Within ML-r²SCAN, KGaTe2 (Cmc21) is found to have a r2SCAN electronic dielectric constant of 6.27.

Zr₃TiSi₆IN₁₃ (P4₂/mnm, #136) was studied in ML-r2SCAN+rVV10, where its electron band mass equals 1.87 m₀.

Within ML-r2SCAN with HSE06's shift, amorphous Al63La25Si9Y3 oxide (remark: a learned potential made the glass; this method failed a lab check) is found to have a predicted Tauc-plot optical bandgap of 6.18 eV.

Within ML-r2SCAN+rVV10 with HSE06 band edges, the IrO₂(110)/ML antimonene contact (remark: this method failed a lab check) is found to have an n-type Schottky barrier of 0.81 eV.

Pt2MnAl (P4/mmm) was studied in ML-r2SCAN+rVV10, where its predicted E_gap equals 0.00 eV.

Within ML-r²SCAN, CdGa₄Sb₄S (Cm, #8) (temperature: 300) is found to have an isotopically pure average lattice thermal conductivity at 300 K (r2SCAN, BTE) of 9.7 W m⁻¹ K⁻¹.

the PdSb (110) surface (P4/mmm, #123) was studied in ML-r²SCAN, where its workfunction equals 4.58 eV.

Within ML-r2SCAN+U, the Gd₂WO₆ (001) surface (P-1, #2) is found to have a surface energy σ of 0.95 J/m^2.

Ce(001) bonded to MnP-type PtSi(210) was studied in ML-r2SCAN+rVV10 (remark: this method failed a lab check), where its ideal work of separation equals 3.19 J/m^2.

A silver-site vacancy in CaBiAgTe₃ (Cm, #8) was studied in ML-HSE (remark: further charges may be stable), where its trap level Et − Ev (0/−1) equals 0.00 eV.

Within ML-r²SCAN, the Ba₇Sr₈CaLu₈Re₈O₄₈ (110) surface (F-43m, #216) is found to have a surface energy σ of 1.29 J/m^2.

a film of Y₅Ge₃ on CdSe(10-10) was studied in ML-r²SCAN, where its specific interfacial energy equals -1.57 J/m^2.

Within ML-r2SCAN+rVV10, the cubic CaF₂(111)/hexagonal CuAlO₂(11-20) interface, lattice match 3 (remark: this method failed a lab check) is found to have an ideal work of separation of 0.93 J/m^2.

Within ML-r2SCAN+rVV10, the cubic Rb₂Se(110)/orthorhombic Ag₂SeO₄(011) interface (remark: this method failed a lab check) is found to have an ideal work of separation of 0.97 J/m^2.

Within ML-HSE, the LaGaO₂ (120) surface (Pnma, #62) (from the bulk band edges) is found to have an ionization potential of 3.74 eV.

Within ML-r2SCAN+rVV10, the Ni(100)/ML WSSe (S side down) contact is found to have an ideal work of separation (unrelaxed) of 1.52 J/m^2.